{"formula": "Ba4ScU2Fe2B2O16", "sg": "Pc, #7", "xc": "ML-HSE06", "predicted VBM–CBM gap [eV]": 2.18}
{"formula": "Bi2O3-SiO2-Ga2O3-ZrO2 glass (28.3 mol% Bi2O3, 11 mol% ZrO2 and 9.7 mol% Ga2O3, balance SiO2)", "xc": "ML-r²SCAN+rVV10", "remark": "a learned potential made the glass", "mass density ρm [g/cm³]": 5.83}
{"formula": "ordered Mg0.75Zn0.25O", "sg": "Pmmm, #47", "case": "Mg_i defect", "xc": "ML-HSE06", "remark": "further charges may be stable", "(+1/0) charge transition level above the VBM [eV]": 4.64}
{"formula": "MgZnGe2P4", "sg": "I-4, #82", "case": "V_P defect", "xc": "ML-DD-RSH-CAM", "remark": "further charges may be stable", "(+1/0) charge transition level above the VBM [eV]": 0.65}
{"formula": "Nb3Sn (100) on a BeSe (100) substrate", "xc": "ML-r²SCAN+rVV10 with HSE06 band edges", "remark": "this method failed a lab check", "n-type SBH [eV]": 1.54}
{"formula": "Ta17Ti3Si6H2Pd6 (001) surface", "sg": "Pm, #6", "xc": "ML-r2SCAN", "surface energy per unit area [J m-2]": 2.36}
{"formula": "Cu2CdGeTe2Se2", "sg": "Fmm2, #42", "case": "V_Se[0] defect, selenium chemical potential at its upper limit", "xc": "ML-r²SCAN+rVV10", "defect formation enthalpy ΔHf [eV]": 2.19}
{"formula": "amorphous Al39Hf36Sr25 oxide", "xc": "ML-r²SCAN with HSE06's shift", "remark": "a learned potential made the glass; this method failed a lab check", "predicted optical band gap (Tauc) [eV]": 5.66}
{"formula": "Ca2Pb3O8", "sg": "C2/m", "case": "(100) surface", "xc": "ML-r2SCAN", "surface energy per unit area [J m-2]": 0.70}
{"formula": "LaPtH2", "sg": "R-3m, #166", "case": "V_H defect", "xc": "ML-DD-RSH-CAM", "remark": "further charges may be stable", "(+1/0) charge transition level above the VBM [eV]": 0.84}
{"formula": "YZnNpO6", "sg": "Pm, #6", "xc": "ML-r²SCANh", "static relative permittivity": 17.2}
{"formula": "TiMnNb6Ge5 (10-11) surface", "sg": "P-62m, #189", "xc": "ML-r2SCAN", "work function Φ [eV]": 4.06}